compound, functional, remark, Ec − EF at the interface [eV]
Cmcm TaB(010) on I-4 BAsO4(100), ML-r²SCAN+rVV10 with HSE06 band edges, this method failed a lab check, 2.0
trigonal magnesium bromide (0001) with a bcc niobium (100) overlayer, ML-r²SCAN+rVV10 with HSE06 band edges, this method failed a lab check, 0.5